Estimates, from a fitted model

Columns: ML-estimated cell parameter a [Å]; ML-estimated compression modulus [GPa]; ML-estimated formation enthalpy [eV/atom]; ML-estimated Debye temperature [K]
CsLuSe2O7 (R-3m): 6.277, 33.0, -1.9, 239
HfFe (Pm-3m): 3.161, 164, -0.29, 371
ScNd4Co (F-43m): 13.30, 42.9, -0.14, 173
MnNa<sub>3</sub>F<sub>7</sub> (P4/mbm): 7.47, 37.4, -2.9, 364
GeMn<sub>3</sub>Br (Pm-3m): 4.603, 54, -0.38, 282
Zr0.8FeRe0.2Cl6 (P-31c): 7.67, 12.6, -1.5, 183
BaNiPbH (P4/nmm): 4.477, 44.4, -0.42, 178
Cu0.33N0.67Te2 (P-3m1): 6.135, 35.5, 0.24, 173
Be<sub>2</sub>SrGe<sub>2</sub> (P4/nmm): 4.095, 71, -0.35, 405
SbIO (P4/nmm): 4.180, 27.3, -0.9, 159
Mn0.9Co0.1FeGe (P63/mmc): 4.392, 110, -0.18, 386
C<sub>0.25</sub>N<sub>0.75</sub> (Fd-3m): 9.07, 15.2, 0.61, 303
BeK<sub>2</sub>F<sub>6</sub> (Fm-3m): 7.21, 20.7, -2.7, 263
CuCa<sub>2</sub>TeO<sub>6</sub> (I4/m): 5.660, 128, -2.2, 451
Zr<sub>0.9</sub>Ta<sub>0.1</sub>PtGa (P-62c): 8.13, 171, -1.0, 297
La<sub>0.7</sub>Gd<sub>1.3</sub>Zr<sub>2</sub>O<sub>7</sub> (Fd-3m): 10.70, 163, -3.8, 505